Machine-learning estimates, not calculations

With surrogate HSE06, we obtain for Li in place of one Hf atom next to W on the Hf site in HfO2 [Pca21] (remark: shallow levels aren't counted) a CBM-referenced depth of ε(+1/-1) of 4.76 eV.